Machine-learning estimates, not calculations

1. fergusonite neodymium niobate (221̄)/wurtz-stannite Cu₂HgSiSe₄(010): ML-predicted r²SCAN+rVV10 work of separation 0.78 J/m²
2. monoclinic zirconium tritelluride (101̄)/B2 YAg(100): ML-predicted r²SCAN+rVV10 work of separation 2.83 J/m²